# Estimates from a network trained on simulations for known or invented materials (not simulated directly)

ML-r2SCAN+rVV10 and r2SCAN gives NaLuSe2 (sodium lutetium selenide) [R-3m, no. 166] a mean longitudinal polar phonon of 27.1 meV. ML-DFT-r2SCAN gives DyY2O4Cl [R-3, no. 148] a mean longitudinal polar phonon of 55.6 meV. ML-r2SCAN+rVV10 and r2SCAN gives Ba2Zn3CaSe6 (barium zinc calcium selenide) [C2/m, no. 12] a mean longitudinal polar phonon of 22.7 meV. ML-r2SCAN+rVV10 and r2SCAN gives Bi14Te14Ru2Se3S8 [C2/m, no. 12] a mean longitudinal polar phonon of 17.3 meV. ML-r2SCAN+rVV10 and r2SCAN predicts that ordered Ba0.25Sr0.5Ca0.25S [P2/m, no. 10] has a mean longitudinal polar phonon of 35.4 meV. ML-DFT-r2SCAN gives C23H28N2O5 [C2, no. 5] a mean longitudinal polar phonon of 43.7 meV. ML-DFT-r2SCAN predicts that Pb8Cr7SiO32 [P1, no. 1] has a mean longitudinal polar phonon of 33.7 meV. ML-r2SCAN+rVV10 and r2SCAN gives CsGeSe3 [P-1, no. 2] a mean longitudinal polar phonon of 15.0 meV. ML-DFT-r2SCAN predicts that HfV2Ni4Sb4 (hafnium vanadium nickel antimonide) [I-42m, no. 121] has a mean longitudinal polar phonon of 30.5 meV. ML-r2SCAN+rVV10 and r2SCAN predicts that ordered GaSb0.5P0.5 [I-42d, no. 122] has a mean longitudinal polar phonon of 36.5 meV. ML-r2SCAN+rVV10 and r2SCAN gives ordered InSb0.5P0.5 [I-42d, no. 122] a mean longitudinal polar phonon of 31.3 meV. ML-DFT-r2SCAN gives GaV3O9 (gallium vanadium oxide) [C2/c, no. 15] a mean longitudinal polar phonon of 76.8 meV. ML-DFT-r2SCAN gives CsGe2N3 [Cmc2_1, no. 36] a mean longitudinal polar phonon of 65.2 meV. ML-r2SCAN+rVV10 and r2SCAN gives Co2Ga4S9 (cobalt gallium sulfide) [P2_1/m, no. 11] a mean longitudinal polar phonon of 33.1 meV. ML-DFT-r2SCAN gives Ga7WSi8O28 [P1, no. 1] a mean longitudinal polar phonon of 73.1 meV. ML-r2SCAN+U gives YNiReO6 (yttrium nickel rhenium oxide) [P-31c, no. 163] a mean longitudinal polar phonon of 64.4 meV. ML-r2SCAN+rVV10 and r2SCAN gives CdGaAsSe [R3, no. 146] a mean longitudinal polar phonon of 27.4 meV. ML-DFT-r2SCAN predicts that Ba3Sr6Ga2N8 [P21] has a mean longitudinal polar phonon of 41.2 meV. ML-r2SCAN+rVV10 and r2SCAN gives SrSe [Fm-3m] a mean longitudinal polar phonon of 25.0 meV. ML-DFT-r2SCAN predicts that Mg4SbPO [I4mm, no. 107] has a mean longitudinal polar phonon of 39.9 meV. ML-r2SCAN+rVV10 and r2SCAN gives Ag2CdSiTe2S2 [C2] a mean longitudinal polar phonon of 23.4 meV. ML-r2SCAN+rVV10 and r2SCAN predicts that SrNa2SiSe3S [P1, no. 1] has a mean longitudinal polar phonon of 23.1 meV. ML-DFT-r2SCAN predicts that InTiTaO6 (indium titanium tantalum oxide) [P4_2nm, no. 102] has a mean longitudinal polar phonon of 81.0 meV. ML-DFT-r2SCAN gives Sr2Hf3O8 [C2/m] a mean longitudinal polar phonon of 67.8 meV.